Surrogate-model predictions

Crystal  System  Functional  Remark  Result
monoclinic HfO2  P occupying one O site with a single Ba atom replacing Hf as its nearest neighbour  ML-estimated HSE06  -  binding energy of the pair in charge state +3 4.19 eV
4H-SiC  one Ge atom in place of a host C atom in the first coordination shell of the H interstitial  ML-HSE06  shallow levels aren't counted  E_C − ε(+1/-1) 1.26 eV